Calculated results with some random noise added

Q: What does approximate DFT-HSE06 give for the (P(C) + V(C)) complex in carbon (C) [Fd-3m, No. 227]?
A: The association energy (isolated defects minus complex) for neutral pair from neutral constituents is 8.03 eV.